Q: What does ML-HSE06 give for Cs3ZnBe2Br9 (space group P21/m)?
A: The estimated band gap is 5.26 eV.